About these data: all values are estimated by a machine-learned model of the named method and are neither calculated nor measured. Some random noise has been added.

The table lists the ML-predicted HSE06 pair binding energy (energy of the isolated neutral defects minus that of the neutral pair) for the Li_Ge substitutional defect paired with substitutional Fe on the Ge site at nearest-neighbour distance in SiGe (F-43m) as 1.09 eV.
Here the binding energy (separated minus paired, all defects neutral) for F substituting for Se adjacent to the Co_i defect in ZnSe (F-43m) is given by ML-predicted HSE06 as about 0.9 eV.
If you need the defect-pair binding energy (all species neutral, positive for attraction) for the nearest-neighbour configuration of the F-on-Ge substitution and C at a site normally held by Ge in SiGe, ML-predicted HSE06 gives 0.9 eV.
For Zn on a host lattice site placed at the amorphous Sc0.8Y0.2O1.5-on-Si(001) interface (remark: an idealized interface; a learned potential made the glass), the ML-predicted r2SCAN segregation energy (energy change on moving the dopant from inside the semiconductor to its most stable interface site) is 0.1 eV.
For the relaxed adhesion energy (work per area to split the interface, minimized over which surface keeps the impurity) of an overlayer of Ir(111) on YTaO4(010) (M′-fergusonite structure) with 7.5 B atoms per square nanometre at the buried interface (remark: this method failed a lab check: a work of adhesion's change between two substrates), ML-predicted r2SCAN+rVV10 yields about 1.95 J/m².
With ML-predicted HSE06, the association energy (energy released on pairing, with all species neutral) for Fe substituting for Ge and Li at an interstitial site side by side in SiGe (F-43m) is 1.7 eV.
We report the ML-predicted HSE06 binding energy for a single Zn vacancy directly beside one Fe atom in place of a host Zn atom in wurtzite ZnO (remark: all defects neutral) as about 2.9 eV.
In the ML-predicted r2SCAN description of Ga at a site normally held by Si at the junction of Pt2Si and Si(111) (remark: an idealized interface), the interface segregation energy (referenced to the dopant inside the semiconductor, negative if the best interface site attracts it) is -0.5 eV.
For a defect pair in BAs with an extra Mo atom between lattice sites next to interstitial Cu, the ML-predicted HSE06 binding energy (energy released when two neutral defects form a neutral pair) is 0.4 eV.
We report the ML-predicted HSE06 defect-pair binding energy for wurtzite ZnO containing one Au atom in an interstitial position and C on the O sublattice as nearest neighbours (remark: all defects neutral) as 1.8 eV.
With exchange and correlation described by ML-predicted r2SCAN, the dopant segregation energy for amorphous Ho2Si2O7 on Si(001) with Zr at an interstitial site at the interface (remark: an idealized interface; a learned potential made the glass) is -5.85 eV.
The table lists the ML-predicted r2SCAN separation energy per unit area (after relaxation, impurity kept on the side that minimizes the energy) for the Sn(100)/lithium niobate-type LiTaO3(10-10) junction incorporating 7.8 B atoms per square nanometre (remark: not checked against measurements) as 0.52 J/m2.
The ML-predicted HSE06 defect-pair binding energy for the nearest-neighbour configuration of interstitial Li and an extra Nb atom between lattice sites in wurtzite AlN (remark: all defects neutral) is 0.94 eV.
For reference, the ML-predicted r2SCAN interface segregation energy (referenced to the dopant inside the semiconductor, negative if the best interface site attracts it) for one Pt atom in an interstitial position at the boundary between Si(111) and a film of V3B2 (remark: an idealized interface) is -2.4 eV.
As for a complex of one Co atom in an interstitial position and the Li-on-Ga substitution at nearest-neighbour separation in zinc-blende GaAs, the association energy (energy released on pairing, with all species neutral) with ML-predicted HSE06 comes out at 1.76 eV.
Applied to the Hf_i defect in the interfacial region of amorphous Y0.6B0.4O1.5/Si(001) (remark: an idealized interface; a learned potential made the glass), ML-predicted r2SCAN gives the minimum segregation energy (interface minus semiconductor interior, at the most favourable site) as -1.4 eV.
With ML-predicted r2SCAN, the relaxed film-substrate work of separation for the La(111)/Ti2N(101) (anti-rutile structure) stack with 2.6e14 atoms/cm² of Cl between the layers (remark: not checked against measurements) is 1.61 J/m2.
Using ML-predicted HSE06, we find that the complex binding energy (sum of the two neutral formation energies minus that of the neutral pair) for the nearest-neighbour pair of a single B interstitial and the C-on-Ge substitution in germanium is about 2.8 eV.
